Machine-learning estimates, not calculations

ML-estimated HSE06 hybrid DFT gives a fluorine atom occupying an oxygen lattice site paired with beryllium at an interstitial site (F(O)–Beᵢ) in m-hafnium(IV) oxide a binding energy of the complex for (F(O)–Beᵢ)[-3] formed from F(O)[-1] + Beᵢ[-2] (energy cost of separating the pair) of 0.99 eV.

ML-predicted HSE06 hybrid DFT predicts that a copper atom occupying a silicon lattice site paired with an indium atom occupying a zirconium lattice site (CuSi–InZr) in zirconium(IV) silicate (ZrSiO₄) (I4₁/amd) has a binding energy of the complex for (Cu(Si)–In(Zr))[-4] formed from Cu(Si)[-3] + In(Zr)[-1] (energy cost of separating the pair) of -0.89 eV.

ML-estimated r2SCAN meta-GGA predicts that diffusion of interstitial tantalum in 3C-carborundum (+2 charge state) has a migration barrier of 1.84 eV.

ML-predicted HSE06 hybrid DFT predicts that Be on Zr's site next to a vacancy of Hf in HfZrO4 (Pc) (an ordered alloy) has a binding energy of the complex for (Be(Zr)–V(Hf))[-3] formed from Be(Zr)[-2] + V(Hf)[-1] (energy cost of separating the pair) of 0.63 eV.

ML-predicted r2SCAN meta-GGA gives diffusion of interstitial nitrogen in β-gallium sesquioxide (-1 charge state) a migration barrier of 1.16 eV.

surrogate HSE06 hybrid DFT gives N on C's site next to interstitial Cu in C (Fd-3m) a binding energy of the complex for (N(C)–Cuᵢ)[-1] formed from N(C)[-1] + Cuᵢ[0] (energy cost of separating the pair) of 2.59 eV.

ML-predicted HSE06 hybrid DFT predicts that an arsenic atom occupying a zinc lattice site paired with a sodium atom occupying a zinc lattice site (AsZn–NaZn) in indium gallium zinc oxide (InGaZnO₄) (P2/m) (ordered alloy phase) (remark: shallow levels aren't counted) has a (+1/+2) defect level above the top of the valence band of 2.05 eV.

estimated HSE06 hybrid DFT predicts that Mg on Ga's site next to Sn on Ga's site in zinc-blende GaP (F-43m) has a binding energy of the complex for Fermi level at the conduction band minimum (energy cost of separating the pair) of 0.34 eV.